* amorphous Ge₈Te₉₂ (at.%): ML-r2SCAN with HSE06's shift (remark: a learned potential made the glass; this method failed a lab check) predicted optical band gap (Tauc) 0.50 eV
* amorphous Si57Al32B11 oxynitride with 47% N: ML-r2SCAN with HSE06's shift (remark: a learned potential made the glass; this method failed a lab check) predicted optical band gap (Tauc) 5.16 eV
* amorphous Si92Co8 oxynitride with 10% N: ML-r2SCAN with HSE06's shift (remark: a learned potential made the glass; this method failed a lab check) predicted optical band gap (Tauc) 5.27 eV
* amorphous Hf61Mg39 oxide: ML-r2SCAN with HSE06's shift (remark: a learned potential made the glass; this method failed a lab check) predicted optical band gap (Tauc) 5.59 eV